Predictions of a model fitted to DFT for materials that may not exist (not simulated directly).

ML-DFT (r2SCAN) gives triclinic Fr2KGe3F9 (P1, No. 1) a static dielectric constant of 8.2.